a-Si-Ga-O-N (cation ratio Si:Ga = 51:49, N/(N+O) = 0.3) by ML-r2SCAN with HSE06's shift (remark: a learned potential made the glass; this method failed a lab check) → estimated optical gap E_opt from Tauc extrapolation 4.12 eV
a-Zr0.69Al0.22Mg0.09Ox by ML-r2SCAN with HSE06's shift (remark: a learned potential made the glass; this method failed a lab check) → estimated optical gap E_opt from Tauc extrapolation 5.26 eV
amorphous Si84Al13Y3 oxynitride with 46% N by ML-r2SCAN with HSE06's shift (remark: a learned potential made the glass; this method failed a lab check) → estimated optical gap E_opt from Tauc extrapolation 5.09 eV
amorphous Hf85Ti10Si5 oxide by ML-r2SCAN with HSE06's shift (remark: a learned potential made the glass; this method failed a lab check) → estimated optical gap E_opt from Tauc extrapolation 4.42 eV
a-Ge–Te–Se (33 at.% Ge, 22 at.% Te and 45 at.% Se) by ML-r2SCAN with HSE06's shift (remark: a learned potential made the glass; this method failed a lab check) → estimated optical gap E_opt from Tauc extrapolation 1.01 eV
amorphous Ba68Y32 oxide by ML-r2SCAN with HSE06's shift (remark: a learned potential made the glass; this method failed a lab check) → estimated optical gap E_opt from Tauc extrapolation 3.95 eV
a-Te0.53Si0.33Ba0.14Ox by ML-r2SCAN with HSE06's shift (remark: a learned potential made the glass; this method failed a lab check) → estimated optical gap E_opt from Tauc extrapolation 3.80 eV
amorphous Zr95Hf5 oxynitride with 50% N by ML-r2SCAN with HSE06's shift (remark: a learned potential made the glass; this method failed a lab check) → estimated optical gap E_opt from Tauc extrapolation 2.96 eV